According to ML-r²SCAN, quasi-harmonic to first order, Sr2NbAs3 (space group Cc, no. 9) has a mean linear thermal expansion at 300 K by r2SCAN of 12 10⁻⁶/K.
At the ML-r2SCAN meta-GGA level, LaY2Mg3 (space group P4/mmm, no. 123) shows a mean linear thermal expansion at 300 K of 13 ppm/K.
At the ML-r²SCAN, quasi-harmonic to first order level, C13H15NO5S (space group P-1) shows a mean linear thermal expansion at 300 K by r2SCAN of 22 10⁻⁶/K.
At the ML-r2SCAN meta-GGA level, pentlandite-type Co8PdS8 shows a mean linear thermal expansion at 300 K of 10 ppm/K.
According to ML-r²SCAN, quasi-harmonic to first order, Pr2Mo2Na3 (space group P21/c, no. 14) has a mean linear thermal expansion at 300 K by r2SCAN of 23 10⁻⁶/K.
At the ML-r²SCAN, quasi-harmonic to first order level, BaMgZr5Ag2P8 (space group C2/m, no. 12) shows a mean linear thermal expansion at 300 K by r2SCAN of 12 10⁻⁶/K.
At the ML-r2SCAN meta-GGA level, Zn4BeO5 (space group I-4) shows a mean linear thermal expansion at 300 K of 5 ppm/K.
At the ML-r²SCAN, quasi-harmonic to first order level, AsAg (space group P63/mmc, no. 194) shows a mean linear thermal expansion at 300 K by r2SCAN of 19 10⁻⁶/K.
At the ML-r²SCAN, quasi-harmonic to first order level, Sc4V2Sn3C3 (space group P-3m1, no. 164) shows a mean linear thermal expansion at 300 K by r2SCAN of 9 10⁻⁶/K.
According to ML-r2SCAN meta-GGA, SrMnNb10CoN14 (space group Pn-3m) has a mean linear thermal expansion at 300 K of 8 ppm/K.
According to ML-r²SCAN, quasi-harmonic to first order, TiCu6Zn6 (space group Immm, no. 71) has a mean linear thermal expansion at 300 K by r2SCAN of 16 10⁻⁶/K.
At the ML-r2SCAN meta-GGA level, CrMg4 (space group R-3m) shows a mean linear thermal expansion at 300 K of 20 ppm/K.
According to ML-r²SCAN, quasi-harmonic to first order, nickel orthosilicate (Ni2SiO4) (space group Fd-3m, no. 227) has a mean linear thermal expansion at 300 K by r2SCAN of 6 10⁻⁶/K.
According to ML-r2SCAN meta-GGA, BaMn2Ge2 (space group I4/mmm, no. 139) has a mean linear thermal expansion at 300 K of 15 ppm/K.
At the ML-r²SCAN, quasi-harmonic to first order level, P12O25 (space group P21/m) shows a mean linear thermal expansion at 300 K by r2SCAN of 8 10⁻⁶/K.
According to ML-r²SCAN, quasi-harmonic to first order, Sr5Sb2O2 (space group Ima2, no. 46) has a mean linear thermal expansion at 300 K by r2SCAN of 14 10⁻⁶/K.
At the ML-r2SCAN meta-GGA level, LaCu2Si (space group Fm-3m, no. 225) shows a mean linear thermal expansion at 300 K of 20 ppm/K.
According to ML-r2SCAN meta-GGA, Ca4Mg2Be3Cu2Si3 (space group P4/nmm, no. 129) has a mean linear thermal expansion at 300 K of 15 ppm/K.
According to ML-r2SCAN meta-GGA, Zr2O (space group P-31m, no. 162) has a mean linear thermal expansion at 300 K of 7 ppm/K.
According to ML-r²SCAN, quasi-harmonic to first order, Co4Ni7Ag (space group P-3m1, no. 164) has a mean linear thermal expansion at 300 K by r2SCAN of 13 10⁻⁶/K.
At the ML-r²SCAN, quasi-harmonic to first order level, ordered Si1.5Ge1.5H4O4 (space group Cc, no. 9) shows a mean linear thermal expansion at 300 K by r2SCAN of 16 10⁻⁶/K.
According to ML-r²SCAN+rVV10, ordered In12.5Ga1.5BiSb6 (space group P4/n, no. 85) has a mean linear thermal expansion at 300 K of 15 ppm/K.
According to ML-r2SCAN meta-GGA, Cu3Al4SbSe6 (space group R3, no. 146) has a mean linear thermal expansion at 300 K of 8 ppm/K.
According to ML-r²SCAN, quasi-harmonic to first order, Er3RhZn2 (space group P-3m1, no. 164) has a mean linear thermal expansion at 300 K by r2SCAN of 13 10⁻⁶/K.